compound, space group, theory, stiffness coefficient c33 [GPa]
Al2CoGe7, Cmme, ML-DFT-r2SCAN, 164
rhombohedral BaCa2P2O8, R-3m, ML-DFT-r2SCAN, 183
hexagonal Cu2Pd3Gd, P6/mmm, ML-DFT-r2SCAN, 246
monoclinic In4Rh3, C2/m, ML-DFT-r2SCAN, 190
tetragonal ZnScLu2O, P4/mmm, ML-DFT-r2SCAN, 198
Mn5Si, P-1, ML-DFT-r2SCAN, 194
hexagonal Os2Cu4Fr3O11, P-6m2, ML-DFT-r2SCAN, 112
orthorhombic Cu4Si3Tc3Pd5, Pbam, ML-DFT-r2SCAN, 290
monoclinic Sn2BeAg4Se7, Cc, ML-DFT-r2SCAN, 70
Hf4CrN5, I4/mmm, ML-DFT-r2SCAN, 517
trigonal hafnium trifluoride (HfF3), P321, ML-DFT-r2SCAN, 156
hexagonal CeTeF, P6_3/mmc, ML-DFT-r2SCAN, 113
tetragonal RhSmAs3, I4mm, ML-DFT-r2SCAN, 173
hexagonal Sn3InMg5, P6_3/mcm, ML-DFT-r2SCAN, 70
monoclinic In6AsNO6, P2_1, ML-DFT-r2SCAN, 127
monoclinic BaAsS3, P2_1/c, ML-DFT-r2SCAN, 50